According to ML-r²SCAN with HSE06 band edges, Hf2Pd on ZnO(10-10) (remark: this method failed a lab check) has an n-SBH of -0.3 eV.